A fitted model's guesses for materials that may not exist (not calculations):

Bi2O2(WO3) (#39), interchange of one Bi atom and one W atom, charge: 0 | ML-r2SCAN+rVV10 | formation energy of a close antisite pair: 2.56 eV
Sc3Si2 (#127), interchange of one Sc atom and one Si atom, charge: 0 | ML-r2SCAN meta-GGA | formation energy of a close antisite pair: 4.23 eV
Zn2HfTiN4 (#7), interchange of one Ti atom and one Hf atom, charge: 0 | ML-r2SCAN meta-GGA | formation energy of a close antisite pair: -0.22 eV
C2H5KN3O4AsS (P-1), N and O on each other's sites, charge: 0 | ML-r2SCAN+rVV10 | formation energy of a close antisite pair: 0.98 eV
CaCdS2 (#160), interchange of one Cd atom and one Ca atom, charge: 0 | ML-r2SCAN meta-GGA | formation energy of a close antisite pair: -0.16 eV
TaAu2 (#71), interchange of one Au atom and one Ta atom, charge: 0 | ML-r2SCAN meta-GGA | formation energy of a close antisite pair: 1.86 eV
AlWO5 (#147), interchange of one Al atom and one W atom, charge: 0 | ML-r2SCAN meta-GGA | formation energy of a close antisite pair: 1.88 eV
SrSnAs2 (I-42d), Sn and Sr on each other's sites, charge: 0 | ML-r2SCAN meta-GGA | formation energy of a close antisite pair: 1.81 eV
Ca4AgGa (#123), interchange of one Ca atom and one Ga atom, charge: 0 | ML-r2SCAN meta-GGA | formation energy of a close antisite pair: 1.30 eV
In3Si (#194), interchange of one In atom and one Si atom, charge: 0 | ML-r2SCAN meta-GGA | formation energy of a close antisite pair: 0.09 eV
SnSbSe (#198), interchange of one Sn atom and one Sb atom, charge: 0 | ML-r2SCAN meta-GGA | formation energy of a close antisite pair: 0.35 eV
Nb3AlC2 (P63/mmc), Al and Nb on each other's sites, charge: 0 | ML-r2SCAN meta-GGA | formation energy of a close antisite pair: 3.11 eV
Li4SbNb3O12 (#146), interchange of one Nb atom and one Sb atom, charge: 0 | ML-r2SCAN meta-GGA | formation energy of a close antisite pair: 0.03 eV
Ca2ZrInO5 (#46), interchange of one In atom and one Zr atom, charge: 0 | ML-r2SCAN+U | formation energy of a close antisite pair: 0.58 eV
CoNiGa2 (#225), interchange of one Ni atom and one Ga atom, charge: 0 | ML-r2SCAN meta-GGA | formation energy of a close antisite pair: 1.31 eV
NaCu3S8 (#148), interchange of one Na atom and one Cu atom, charge: 0 | ML-r2SCAN meta-GGA | formation energy of a close antisite pair: 0.63 eV